Estimates for ideal, clean interfaces

surrogate r²SCAN+rVV10 predicts that the Pt(001)/anti-anatase-type Mo₂N(100) interface (remark: this method has passed no lab check, and failed one on pairs that react) has a W_sep of 4.3 J/m². surrogate r²SCAN+rVV10 predicts that a LaZn(100) [Pm3̄m]/TbTe(100) [Fm3̄m] stack has a W_sep of 1.4 J/m². surrogate r²SCAN+rVV10 gives the Co(0001)/Ca-terminated orthorhombic perovskite-type CaTiO₃(010) interface (remark: this method failed a lab check: a work of adhesion's change between two substrates) a W_sep of 1.2 J/m². surrogate r²SCAN+rVV10 gives the Mo(110)/W5Si3-type Mo₅Si₃(101) interface (remark: this method has passed no lab check, and failed one on pairs that react) a W_sep of 4.7 J/m². surrogate r²SCAN+rVV10 predicts that a Si(100) [Fd3̄m]/ZnSnP₂(100) [I4̄2d] stack has a W_sep of 1.6 J/m². surrogate r²SCAN+rVV10 predicts that a Th(110) [Fm3̄m]/HfO₂(100) [P4₂/nmc] stack (remark: this method failed a lab check: work of separation) has a W_sep of 2.4 J/m². surrogate r²SCAN+rVV10 predicts that the La(001)/γ-LiAlO2-type LiAlO₂(100) interface (remark: this method failed a lab check: a work of adhesion's change between two substrates) has a W_sep of 0.5 J/m². surrogate r²SCAN+rVV10 predicts that I4/mmm NbGa3(001) on R-3c PrAlO3(01-12) (remark: this method failed a lab check: work of separation) has a W_sep of 1.4 J/m². surrogate r²SCAN+rVV10 predicts that Fd-3m Mg2GeO4(110) on Pna21 BiInO3(100) has a W_sep of 2.8 J/m². surrogate r²SCAN+rVV10 gives a KF(100) [Fm3̄m]/BeSe(110) [F4̄3m] stack a W_sep of 0.2 J/m². surrogate r²SCAN+rVV10 gives a La₂O₃(011̄1) [P3̄m1]/Na₂PtO₂(011) [Immm] stack a W_sep of 0.6 J/m². surrogate r²SCAN+rVV10 gives an Ag(110) [Fm3̄m]/AlN(0001)A [P6₃mc] stack (remark: this method failed a lab check: work of separation) a W_sep of 1.4 J/m². surrogate r²SCAN+rVV10 predicts that the Pt(111)/Zr-terminated aluminium diboride-type ZrB₂(0001) interface (remark: this method has passed no lab check, and failed one on pairs that react) has a W_sep of 6.1 J/m². surrogate r²SCAN+rVV10 predicts that Fm-3m Ag(110) on I4/mmm Sr2TiO4(110) (remark: this method failed a lab check: work of separation) has a W_sep of 0.7 J/m². surrogate r²SCAN+rVV10 gives a NbN(101̄2) [P6̄m2]/PdGe(011) [Pnma] stack a W_sep of 3.5 J/m². surrogate r²SCAN+rVV10 gives I41md TaAs(001) on Pnma TiSi(110) a W_sep of 3.3 J/m². surrogate r²SCAN+rVV10 predicts that a Ti₅Si₃(0001) [P6₃/mcm]/PbF₂(111) [Fm3̄m] stack (remark: this method failed a lab check: work of separation) has a W_sep of 2.2 J/m². surrogate r²SCAN+rVV10 predicts that an YSi₂(001) [I4₁/amd]/NbAs(001) [I4₁md] stack has a W_sep of 3.7 J/m². surrogate r²SCAN+rVV10 gives Cmcm HfGe2(021) on Fddd TiGe2(111) a W_sep of 1.6 J/m². surrogate r²SCAN+rVV10 predicts that a VP(101̄0) [P6₃/mmc]/Mo₃Ga(100) [Pm3̄n] stack has a W_sep of 3.8 J/m². surrogate r²SCAN+rVV10 predicts that an In(101) [I4/mmm]/CdF₂(111) [Fm3̄m] stack (remark: this method failed a lab check: work of separation) has a W_sep of 0.5 J/m². surrogate r²SCAN+rVV10 predicts that I4/mmm WSi2(001) on I-42d SiO2(110) (remark: this method failed a lab check: work of separation) has a W_sep of 2 J/m². surrogate r²SCAN+rVV10 gives an YVO₄(100) [I4₁/amd]/BiO₂(111̄) [C2/c] stack a W_sep of 0.3 J/m². surrogate r²SCAN+rVV10 gives a MgTe₂(100) [Pa3̄]/CdO(100) [Fm3̄m] stack a W_sep of 0.4 J/m².